Machine-learning estimates, not calculations

Crystal  Theory  Remark  Work of separation [J/m²]
HoAs(100)/Hf₂Si(101) interface  ML-estimated r²SCAN+rVV10  -  1.99
Nb₃Si(100)/TaNi₃(001) interface  ML-estimated r²SCAN+rVV10  -  4.28
SnSe(100) [Pnma]/K₂Pt(111) interface  ML-estimated r²SCAN+rVV10  -  0.64
TiW(100) [bcc (100)]/Co₂MnAl(100) interface  ML-estimated r²SCAN+rVV10  -  4.57
Ba₂Nb₅O₉(001)/V₂AlC(0001) interface  ML-estimated r²SCAN+rVV10  -  2.34
V₂AlC(101̄0)/PtSi(101) interface  ML-estimated r²SCAN+rVV10  -  2.22
DyH₂(111)/CaTe(100) interface  ML-estimated r²SCAN+rVV10  this method failed a lab check: work of separation  0.7
Ir(100)/V₂B₃(010) interface  ML-estimated r²SCAN+rVV10  -  6.09
Fm-3m CaTe(100) on Pnnm CaCl2(100)  ML-estimated r²SCAN+rVV10  -  0.27
NbPd₃(001)/TmIn₃(100) interface  ML-estimated r²SCAN+rVV10  -  3.41
Cmc21 Ca3Ti2O7(110) on R-3c Ga2O3(01-12)  ML-estimated r²SCAN+rVV10  -  1.86
Lu₂WO₆(101)/rhombohedral Ga₂O₃(011̄2) interface  ML-estimated r²SCAN+rVV10  -  2.19
Ba(110)–4H-type SiC(112̄0) interface  ML-estimated r²SCAN+rVV10  this method failed its lab check  1.9
Fd-3m MgCu2(110) on Pn-3m SiC2N4(100)  ML-estimated r²SCAN+rVV10  this method failed a lab check: work of separation  0.97
Ce(001) on PdSi(011) (MnP structure)  ML-estimated r²SCAN+rVV10  this method has passed no lab check, and failed one on pairs that react  3.14
TiH₂(101)/Ni₃Sn₄(201̄) interface  ML-estimated r²SCAN+rVV10  -  1.7
Cu₃Au(110)/TiSi₂(021) [Cmcm] interface  ML-estimated r²SCAN+rVV10  -  3.05
Zr₅Te₄(110)/hexagonal C(0001) interface  ML-estimated r²SCAN+rVV10  -  0.42
CaIr₂P₂(101̄0)/CaH₂(100) interface  ML-estimated r²SCAN+rVV10  -  1.49
HfIr₃(100)/Al(110) interface  ML-estimated r²SCAN+rVV10  -  6.07
Cr₃C₂(100)/Fe(110) interface  ML-estimated r²SCAN+rVV10  -  5
TmTl(100)/IrAs₃(100) interface  ML-estimated r²SCAN+rVV10  this method failed a lab check: work of separation  3.13
Mg(101̄1)/HfRu(110) interface  ML-estimated r²SCAN+rVV10  -  2.67
Fd-3m C(110) on R-3m RbHoS2(10-14)  ML-estimated r²SCAN+rVV10  -  0.7
TaO₂(100)/Mo₃B₂(110) interface  ML-estimated r²SCAN+rVV10  -  2.84
P-6m2 MoP(10-11) on Pmmn Cu3Al(100)  ML-estimated r²SCAN+rVV10  -  3.25
Pd(001)–CoSi₂(110) interface  ML-estimated r²SCAN+rVV10  this method has passed no lab check, and failed one on pairs that react  4.22
Mo(100)/NdOBr(001) interface  ML-estimated r²SCAN+rVV10  this method failed a lab check: work of separation  0.68
CoPt(001)/LaCuOS(101) interface  ML-estimated r²SCAN+rVV10  this method failed a lab check: work of separation  2.27
CoO(100)/Cs₂O(101̄4) interface  ML-estimated r²SCAN+rVV10  -  0.78
TiSb₂(110)/Pt₂Si(100) interface  ML-estimated r²SCAN+rVV10  -  2.34
W(110)–LiYF₄(101) interface  ML-estimated r²SCAN+rVV10  this method failed a lab check: a work of adhesion's change between two substrates  0.58